| Formula | Method | Remark | Formation energy relative to the pure elements [eV per atom] |
|---|---|---|---|
| melt-quenched amorphous Zn₀.₅₇W₀.₂₃Si₀.₁₆B₀.₀₄Ox | ML-r2SCAN+rVV10 | a learned potential made the glass | -2.10 |
| melt-quenched amorphous Se₀.₄₇Te₀.₃₄Si₀.₁₉ | ML-r2SCAN+rVV10 | a learned potential made the glass | -0.17 |
| amorphous Si71N13C16 at 2.555 g/cm³ | ML-r2SCAN+rVV10 | a learned potential made the glass | 0.01 |
| melt-quenched amorphous S₀.₇₆As₀.₁₆Te₀.₀₈ | ML-r2SCAN+rVV10 | a learned potential made the glass | 0.06 |
| melt-quenched amorphous Bi₀.₇₉Si₀.₂₁Ox | ML-r2SCAN+rVV10 | a learned potential made the glass | -1.73 |
| melt-quenched amorphous Ge₀.₄Se₀.₃₉S₀.₁₅Te₀.₀₆ | ML-r2SCAN+rVV10 | a learned potential made the glass | -0.16 |
| melt-quenched amorphous Ba₀.₆₂Al₀.₂₃Ga₀.₁₅Ox | ML-r2SCAN+rVV10 | a learned potential made the glass | -2.95 |
| melt-quenched amorphous silicon-boron (65 at.% Si and 35 at.% B, mass density 2.215 g cm⁻³) | ML-r2SCAN+rVV10 | a learned potential made the glass | 0.33 |
| melt-quenched amorphous Te₀.₆₉Sb₀.₂Se₀.₁₁ | ML-r2SCAN+rVV10 | a learned potential made the glass | 0.04 |
| melt-quenched amorphous silicon magnesium oxynitride (Si₀.₈₁Mg₀.₁₉O₀.₄₁₇N₀.₉₂₉) | ML-r2SCAN+rVV10 | a learned potential made the glass | -1.63 |
| melt-quenched amorphous Sn₀.₆Bi₀.₂₆S₀.₁₄ | ML-r2SCAN+rVV10 | a learned potential made the glass | 0.01 |
| melt-quenched amorphous Zr₀.₆₇Si₀.₂₈Ba₀.₀₅Ox | ML-r2SCAN+rVV10 | a learned potential made the glass | -3.44 |
| melt-quenched amorphous Si₀.₈₁Ti₀.₁₂B₀.₀₇Ox | ML-r2SCAN+rVV10 | a learned potential made the glass | -2.98 |
| a-Zr₀.₆₄Ni₀.₂₁Mo₀.₁₅ | ML-DFT (r2SCAN) | a learned potential made the glass | -0.04 |
| melt-quenched amorphous Ge₀.₅₁Te₀.₄P₀.₀₉ | ML-r2SCAN+rVV10 | a learned potential made the glass | 0.10 |
| melt-quenched amorphous Al₀.₇₂Zr₀.₂₄Ti₀.₀₄Ox | ML-r2SCAN+rVV10 | a learned potential made the glass | -3.34 |